In place of calculations or measurements, all entries below give a machine-learned model's estimate of what the named method would yield. Some random noise has been added.

For a system consisting of Se on O's site next to interstitial Mo in rutile TiO2 (P42/mnm), the estimated DFT-HSE06 pairing energy for neutral pair from neutral constituents (isolated defects minus complex) is about 0.5 eV.
For reference, the estimated DFT-r2SCAN bulk-to-interface segregation energy for a single H interstitial at the HfRh/Si(001) interface (remark: an idealized interface) is -1.7 eV.
The estimated DFT-HSE06 binding energy (neutral defects, energy released on pairing) for a V_N-In_B pair in c-BN is 5.0 eV.
With exchange and correlation described by estimated DFT-r2SCAN, the segregation energy (energy change on moving the dopant from inside the semiconductor to its most stable interface site) for an extra Ni atom between lattice sites at the interface between ZrVSi and Si(001) (remark: an idealized interface) is about -1.1 eV.
In estimated DFT-HSE06, the E_bind (> 0 is attractive) for neutral defects associated with interstitial B next to interstitial O in HfSiO4 (I41/amd) is about 5.30 eV.
Using estimated DFT-r2SCAN, we find that the film-substrate work of separation (including relaxation, with the impurity remaining on the surface where it is more stable) for the Ag(111)/α-MoB-structured MoB(112) stack with 5.2 N atoms per square nanometre between the layers (remark: not checked against measurements) is about 1.1 J m-2.
For reference, the estimated DFT-r2SCAN segregation energy (final minus initial energy as the dopant leaves the semiconductor interior for the best interface site) for N on a host lattice site at the interface of Bi on Si(111) (remark: an idealized interface) is about -0.9 eV.
Our estimated DFT-HSE06 estimate of the E_bind (positive means attraction) for neutral pair from neutral constituents for Bi on the Se site paired with B in an interstitial position in 2H-tungsten(IV) selenide (P6₃/mmc) is 1.51 eV.
With estimated DFT-HSE06, the binding energy (positive if they attract) (between neutral defects) for the V_Zr-H_O associate in HfZrO4 (Pc, an ordered alloy) is 2.02 eV.
The short answer is that the estimated DFT-r2SCAN best-site segregation energy for a single In atom replacing Si placed at the In (body-centred tetragonal)-on-Si(110) interface (remark: an idealized interface) is -1.7 eV.
[estimated DFT-HSE06] The E_bind for neutral defects (positive if bound) for a S interstitial adjacent to a Mo interstitial in diamond cubic silicon is 0.7 eV.
The value we adopt for the estimated DFT-r2SCAN interface segregation energy (referenced to the dopant inside the semiconductor, negative if the best interface site attracts it) of an interface between Pt3In (relaxed from COD 9009698) and Si(110) containing one Ag atom in an interstitial position (remark: an idealized interface) is -2.2 eV.
The estimated r2SCAN+rVV10 number for the impurity-modified work of separation of Ag(111) on rutile-structured RuO2(110) with 5.1 atoms/nm² of Cl where the two meet (remark: this method has passed no lab check, and failed one on pairs that react) is about 0.85 J m-2.
